Output of a DFT surrogate for real and hypothetical materials (not simulated directly):

Within an ML model of the study of a defect (r²SCAN, against HSE06's band edges), a Br interstitial defect (Br_i) in monoclinic ordered HgGeAs0.5P1.5 (C2) (remark: further charges may be stable) is found to have a ΔHf of the defect at EF = E_VBM + Eg/2 in its most favorable growth limit of 3.12 eV.

A vacant La site (Va_La) in monoclinic Fe2LaO9Sb3 (C2) (growth conditions giving the lowest defect formation energy) was studied in ML-r²SCAN with HSE06 band edges (remark: further charges may be stable), where its formation energy (EF = Eg/2) equals 2.05 eV.

A Cu atom occupying a Cd lattice site (Cu_Cd) in orthorhombic CdCs2Te2 (Ibam) was studied in an ML model of the study of a defect (r²SCAN+rVV10, against HSE06's band edges, with one trapped carrier's self-interaction removed) (remark: further charges may be stable), where its ΔHf of the defect at EF = E_VBM + Eg/2 in its most favorable growth limit equals 0.22 eV.

A vacant S site (Va_S) in monoclinic ordered ScSi0.5Ge0.5S3 (C2/c) (growth conditions giving the lowest defect formation energy) was studied in ML-r²SCAN+rVV10 with HSE06 band edges (remark: further charges may be stable), where its formation energy (EF = Eg/2) equals 2.24 eV.

Interstitial O in Al2(SeO3)3 (P21/c) (in the growth that favours it most) was studied in ML-r²SCAN with HSE06 band edges (remark: further charges may be stable), where its formation energy (EF = Eg/2) equals 1.91 eV.

Within ML-r²SCAN with HSE06 band edges, a F atom occupying an O lattice site (F_O) in triclinic Ge2MgO5 (P-1) (growth conditions giving the lowest defect formation energy) (remark: further charges may be stable) is found to have a formation energy (EF = Eg/2) of -0.05 eV.

Si-site Ho in SnMg2SiN4 (Pc) was studied in an ML model of the study of a defect (r²SCAN+rVV10, against HSE06's band edges, with one trapped carrier's self-interaction removed) (remark: further charges may be stable), where its ΔHf of the defect at EF = E_VBM + Eg/2 in its most favorable growth limit equals 2.99 eV.

Within ML-r²SCAN with HSE06 band edges, interstitial O (O_i) in trigonal BaO (P3112) (growth conditions giving the lowest defect formation energy) (remark: further charges may be stable) is found to have a formation energy (EF = Eg/2) of 0.64 eV.